Rough figures, taken from calculations and perturbed at random

formula  space group  system  method  remark  result
monoclinic ZrO2  #14  carbon–silicon complex (C_O–Si_Zr)  approximate HSE06  -  E(3+/2+) - E_VBM 3.07 eV
HfO2  #29  magnesium–tantalum complex (Mg_Hf–Ta_Hf)  approximate HSE06  some electrons of Mg_Hf–Ta_Hf(-5) may be the host's own; Mg_Hf–Ta_Hf(-5) may not be converged; some electrons of Mg_Hf–Ta_Hf(-6) may be the host's own; Mg_Hf–Ta_Hf(-6) may not be converged  E(5−/6−) - E_VBM 5.85 eV
HfZrO4  #7  carbon–titanium complex (C_O–Ti_Hf), ordered alloy structure  approximate HSE06  the host may rearrange around C_O–Ti_Hf(+4)  E(4+/2+) - E_VBM 2.35 eV
Si  -  zinc–sodium complex (Zn_Si–Na_i)  approximate HSE06  at or just beyond a band edge in HSE06  E(+/0) - E_VBM -0.01 eV
zinc blende BN  -  carbon–vacancy complex (C_N–v_N)  approximate HSE06  C_N–v_N can rearrange into a lower defect  E(0/−) - E_VBM 5.26 eV
α-quartz SiO2  -  arsenic–vacancy complex (As_Si–v_O)  approximate HSE06  the host may rearrange around As_Si–v_O(+1)  E(+/0) - E_VBM 4.77 eV
α-Al2O3  #167  gallium–nitrogen complex (Ga_Al–N_O)  approximate HSE06  -  E(0/−) - E_VBM 2.68 eV
AlN  -  magnesium–sulfur complex (Mg_Al–S_N)  approximate HSE06  at or just beyond a band edge in HSE06  E(0/−) - E_VBM 5.56 eV
wurtzite GaN  P63mc  Si on Ga's site next to a vacancy of N  approximate HSE06  -  E(2+/+) - E_VBM 2.77 eV
MgO  Fm-3m  N on O's site next to interstitial H  approximate HSE06  -  E(+/0) - E_VBM 0.73 eV
beta-Ga2O3  -  fluorine–zirconium complex (F_O–Zr_Ga)  approximate HSE06  F_O–Zr_Ga(0) has rearranged away from the named sites; at or just beyond a band edge in HSE06  E(2+/0) - E_VBM 4.41 eV
CaF2  #225  oxygen–fluorine complex (O_F–F_i)  approximate HSE06  O_F–F_i(+2) has rearranged away from the named sites; O_F–F_i(+1) has rearranged away from the named sites  E(2+/+) - E_VBM 0.95 eV